Neural-network predictions for known or invented materials (not simulated directly):

Task: estimate the ML-r2SCAN meta-GGA result for SiO<sub>2</sub>/HfO<sub>2</sub> (amorphous, oxide dipole layer with Tc/La = 50/50) (remark: a learned potential made the glass; this method failed a lab check; the HfO2 is largely crystalline).
Answer: threshold shift -0.450 V

Q: What does ML-r2SCAN meta-GGA give for SiO<sub>2</sub>/HfO<sub>2</sub> (amorphous, oxide dipole layer with Ce/La = 50/50) (remark: a learned potential made the glass; this method failed a lab check; the HfO2 is largely crystalline)?
A: The threshold shift is -0.541 V.

Task: estimate the ML-r2SCAN meta-GGA result for an amorphous SiO<sub>2</sub>/HfO<sub>2</sub> gate stack with 3.6×10¹⁴ cations/cm² in its 50% Ag–50% Lu oxide dipole layer (remark: a learned potential made the glass; this method failed a lab check; the HfO2 is largely crystalline).
Answer: threshold shift -0.804 V

Q: What does ML-r2SCAN meta-GGA give for amorphous SiO2/HfO2 with an oxide layer of 50% La and 50% Zr, at 10.9×10¹⁴ cations/cm² (remark: a learned potential made the glass; this method failed a lab check; the HfO2 is largely crystalline)?
A: The threshold shift is -0.400 V.

Q: What does ML-r2SCAN meta-GGA give for amorphous SiO2/HfO2 with an oxide layer of 75% La and 25% W (remark: a learned potential made the glass; this method failed a lab check; the HfO2 is largely crystalline)?
A: The threshold shift is -0.503 V.

Q: What does ML-r2SCAN meta-GGA give for SiO<sub>2</sub>/HfO<sub>2</sub> (amorphous, oxide dipole layer with Th/Ti = 75/25) (remark: a learned potential made the glass; this method failed a lab check; the HfO2 is largely crystalline)?
A: The threshold shift is -0.299 V.

Q: What does ML-r2SCAN meta-GGA give for amorphous SiO2/HfO2 with an oxide layer of 75% Yb and 25% Tm (remark: a learned potential made the glass; this method failed a lab check; the HfO2 is largely crystalline)?
A: The threshold shift is -0.264 V.

Task: estimate the ML-r2SCAN meta-GGA result for SiO<sub>2</sub>/HfO<sub>2</sub> (amorphous, oxide dipole layer with In/Ga = 75/25) (remark: a learned potential made the glass; this method failed a lab check; the HfO2 is largely crystalline).
Answer: threshold shift -0.109 V

Task: estimate the ML-r2SCAN meta-GGA result for a-SiO<sub>2</sub>/VO_x/a-HfO<sub>2</sub> (3.6×10¹⁴ V atoms/cm² in the interlayer) (remark: a learned potential made the glass; this method failed a lab check; the HfO2 is largely crystalline).
Answer: threshold shift -0.233 V

Q: What does ML-r2SCAN meta-GGA give for SiO<sub>2</sub>/HfO<sub>2</sub> (amorphous, oxide dipole layer with W/Gd = 75/25) (remark: a learned potential made the glass; this method failed a lab check; the HfO2 is largely crystalline)?
A: The threshold shift is -0.224 V.

Q: What does ML-r2SCAN meta-GGA give for SiO<sub>2</sub>/HfO<sub>2</sub> (amorphous, oxide dipole layer with Ag/Gd = 75/25) (remark: a learned potential made the glass; this method failed a lab check; the HfO2 is largely crystalline)?
A: The threshold shift is -0.887 V.

Q: What does ML-r2SCAN meta-GGA give for SiO<sub>2</sub>/HfO<sub>2</sub> (amorphous, oxide dipole layer with Ba/Tc = 50/50) (remark: a learned potential made the glass; this method failed a lab check; the HfO2 is largely crystalline)?
A: The threshold shift is -0.876 V.

Task: estimate the ML-r2SCAN meta-GGA result for SiO<sub>2</sub>/HfO<sub>2</sub> (amorphous, oxide dipole layer with Ge/V = 50/50) (remark: a learned potential made the glass; this method failed a lab check; the HfO2 is largely crystalline).
Answer: threshold shift -0.179 V

Task: estimate the ML-r2SCAN meta-GGA result for SiO<sub>2</sub>/HfO<sub>2</sub> (amorphous, oxide dipole layer with Sr/Al = 75/25) (remark: a learned potential made the glass; this method failed a lab check; the HfO2 is largely crystalline).
Answer: threshold shift -0.889 V

Task: estimate the ML-r2SCAN meta-GGA result for amorphous SiO2/HfO2 with an oxide layer of 75% W and 25% Sc (remark: a learned potential made the glass; this method failed a lab check; the HfO2 is largely crystalline).
Answer: threshold shift -0.156 V

Q: What does ML-r2SCAN meta-GGA give for SiO<sub>2</sub>/HfO<sub>2</sub> (amorphous, oxide dipole layer with B/Ho = 50/50) (remark: a learned potential made the glass; this method failed a lab check; the HfO2 is largely crystalline)?
A: The threshold shift is -0.237 V.

Task: estimate the ML-r2SCAN meta-GGA result for SiO<sub>2</sub>/HfO<sub>2</sub> (amorphous, oxide dipole layer with Ge/Sc = 75/25) (remark: a learned potential made the glass; this method failed a lab check; the HfO2 is largely crystalline).
Answer: threshold shift -0.074 V

Q: What does ML-r2SCAN meta-GGA give for SiO<sub>2</sub>/HfO<sub>2</sub> (amorphous, oxide dipole layer with Ag/Nd = 50/50) (remark: a learned potential made the glass; this method failed a lab check; the HfO2 is largely crystalline)?
A: The threshold shift is -0.855 V.

Task: estimate the ML-r2SCAN meta-GGA result for SiO<sub>2</sub>/HfO<sub>2</sub> (amorphous, oxide dipole layer with Ce/Pa = 50/50) (remark: a learned potential made the glass; this method failed a lab check; the HfO2 is largely crystalline).
Answer: threshold shift -0.417 V

Q: What does ML-r2SCAN meta-GGA give for SiO<sub>2</sub>/HfO<sub>2</sub> (amorphous, oxide dipole layer with Al/Ge = 50/50) (remark: a learned potential made the glass; this method failed a lab check; the HfO2 is largely crystalline)?
A: The threshold shift is 0.121 V.

Task: estimate the ML-r2SCAN meta-GGA result for SiO<sub>2</sub>/HfO<sub>2</sub> (amorphous, oxide dipole layer with Ti/Tc = 75/25) (remark: a learned potential made the glass; this method failed a lab check; the HfO2 is largely crystalline).
Answer: threshold shift -0.243 V

Q: What does ML-r2SCAN meta-GGA give for SiO<sub>2</sub>/HfO<sub>2</sub> (amorphous, oxide dipole layer with Eu/Sc = 75/25) (remark: a learned potential made the glass; this method failed a lab check; the HfO2 is largely crystalline)?
A: The threshold shift is -0.346 V.

Q: What does ML-r2SCAN meta-GGA give for SiO<sub>2</sub>/HfO<sub>2</sub> (amorphous, oxide dipole layer with Lu/Mo = 75/25) (remark: a learned potential made the glass; this method failed a lab check; the HfO2 is largely crystalline)?
A: The threshold shift is -0.153 V.

Q: What does ML-r2SCAN meta-GGA give for SiO<sub>2</sub>/HfO<sub>2</sub> (amorphous, oxide dipole layer with Ca/Dy = 75/25) (remark: a learned potential made the glass; this method failed a lab check; the HfO2 is largely crystalline)?
A: The threshold shift is -0.770 V.

Task: estimate the ML-r2SCAN meta-GGA result for SiO<sub>2</sub>/HfO<sub>2</sub> (amorphous, oxide dipole layer with Ho/Ti = 75/25) (remark: a learned potential made the glass; this method failed a lab check; the HfO2 is largely crystalline).
Answer: threshold shift -0.246 V

Q: What does ML-r2SCAN meta-GGA give for SiO<sub>2</sub>/HfO<sub>2</sub> (amorphous, oxide dipole layer with Ge/Ba = 50/50) (remark: a learned potential made the glass; this method failed a lab check; the HfO2 is largely crystalline)?
A: The threshold shift is -0.791 V.

Task: estimate the ML-r2SCAN meta-GGA result for SiO<sub>2</sub>/HfO<sub>2</sub> (amorphous, oxide dipole layer with U/Be = 75/25) (remark: a learned potential made the glass; this method failed a lab check; the HfO2 is largely crystalline).
Answer: threshold shift -0.142 V

Task: estimate the ML-r2SCAN meta-GGA result for SiO<sub>2</sub>/HfO<sub>2</sub> (amorphous, oxide dipole layer with Al/Hg = 75/25) (remark: a learned potential made the glass; this method failed a lab check; the HfO2 is largely crystalline).
Answer: threshold shift -0.336 V

Task: estimate the ML-r2SCAN meta-GGA result for SiO<sub>2</sub>/HfO<sub>2</sub> (amorphous, oxide dipole layer with Th/Sm = 75/25) (remark: a learned potential made the glass; this method failed a lab check; the HfO2 is largely crystalline).
Answer: threshold shift -0.405 V

Q: What does ML-r2SCAN meta-GGA give for SiO<sub>2</sub>/HfO<sub>2</sub> (amorphous, oxide dipole layer with Rb/Sr = 75/25) (remark: a learned potential made the glass; this method failed a lab check; the HfO2 is largely crystalline)?
A: The threshold shift is -2.014 V.

Task: estimate the ML-r2SCAN meta-GGA result for SiO<sub>2</sub>/HfO<sub>2</sub> (amorphous, oxide dipole layer with La/Hg = 75/25) (remark: a learned potential made the glass; this method failed a lab check; the HfO2 is largely crystalline).
Answer: threshold shift -0.783 V

Q: What does ML-r2SCAN meta-GGA give for amorphous SiO2/HfO2 with an oxide layer of 50% Ho and 50% Tl (remark: a learned potential made the glass; this method failed a lab check; the HfO2 is largely crystalline)?
A: The threshold shift is -0.776 V.